CaCo2H2 (P-3m1)
functional: ML-r2SCAN
reflectivity at 650 nm: 46 %